Estimated by a model fitted to DFT

GeO2 in P42/mnm, Lu_Ge with a neighbouring V_Ge, q = -5, rutile | estimated r2SCAN | rate-limiting migration barrier: 2.82 eV
C in Fd-3m, Ga_C-N_C pair | estimated HSE06 (remark: shallow levels aren't counted) | transition level above valence band (0/-1): 4.8 eV
monoclinic HfO2, first-neighbour pair formed by the H_i defect and the Na_Hf substitutional defect | ML-estimated HSE06 (remark: shallow levels aren't counted) | position of the -2/-4 level above the VBM: 4.88 eV
tetragonal ZrO2, Si on the Zr site paired with a Zr vacancy, q = -4 | ML-predicted HSE06 | hopping barrier for long-range diffusion: 3.31 eV
SiC in P63mc, Ti migration by the vacancy mechanism, 4H, on C's site, paired with a vacancy of C, charge 0 | ML-predicted HSE06 | migration energy: 4.51 eV
zinc-blende GaAs in F-43m, Cl_As-V_Ga pair | surrogate HSE06 | binding energy when E_F lies at the valence band's top: 1.63 eV
germanium, 1NN complex of Al substituting for Ge with the In-on-Ge substitution | estimated HSE06 (remark: shallow levels aren't counted) | position of the 0/-1 level above the VBM: 0.15 eV
α-quartz SiO2, Ca on Si's site next to Zr on Si's site | ML-predicted HSE06 (remark: shallow levels aren't counted) | (+1/0) level measured from the valence band maximum: 0.65 eV
β-Si3N4, first-neighbour pair formed by B at a site normally held by Si and Ag substituting for Si | ML-HSE06 (remark: shallow levels aren't counted) | thermodynamic charge transition level (-2/-3) from the valence band: 2.68 eV
bixbyite In2O3, first-neighbour pair formed by a single S atom replacing O and the Mo_In substitutional defect | ML-HSE06 (remark: shallow levels aren't counted) | thermodynamic +3/+2 level above the valence band: 1.6 eV
β-Ga2O3, B in place of one Ga atom next to Fe in place of one Ga atom | ML-HSE06 (remark: shallow levels aren't counted) | +2/+1 level relative to the VBM: 0.33 eV
HfSiO4 in I41/amd, Sr on the Si site next to a missing Hf atom | surrogate HSE06 | binding energy (positive if they attract) (between neutral defects): 3.79 eV
WSe2, +2 state of mobile interstitial Be, bulk 2H | ML-predicted r2SCAN | migration barrier: 0.79 eV
ZnS in F-43m, Zr_i(+2), zinc-blende | surrogate r2SCAN | migration barrier: 1.42 eV
tetragonal rutile SnO2, Sn on O's site next to interstitial Be | estimated HSE06 | pair binding energy (Sn_O(+4) + Be_i(+2) → Sn_O–Be_i(+6)): -2.09 eV
bulk hexagonal BN, C on N's site next to Fe on B's site | estimated HSE06 | binding energy at E_F = mid-gap: 0.79 eV
α-Al2O3, Ga_O-Cu_i pair | ML-predicted HSE06 (remark: shallow levels aren't counted) | 0/-1 ionization level above the VBM: 5.76 eV
hexagonal La2O3, interstitial C next to substitutional C on the O site | ML-HSE06 | energy gain upon C_O(+4) + C_i(+2) → C_O–C_i(+6): 0.7 eV
silicon, Cl_i-Li_i pair | ML-HSE06 | defect-pair binding energy for Cl_i(0) + Li_i(+1) → Cl_i–Li_i(+1): 0.36 eV
wurtzite AlN, Ba_Al-Te_N complex | ML-estimated HSE06 | E_B (neutral): 4.89 eV
Hf0.5Zr0.5O2 in hafnia's polar orthorhombic form, with Hf and Zr in alternate (001) planes, complex of Na in place of one Hf atom and a Ti atom occupying a Hf site | surrogate HSE06 (remark: shallow levels aren't counted) | 0/-1 charge-state transition energy above the VBM: 0.99 eV
2H-MoS2, Mg_Mo-V_S complex | ML-predicted HSE06 (remark: shallow levels aren't counted) | energy of the -1/-2 transition below the conduction band bottom: 0.51 eV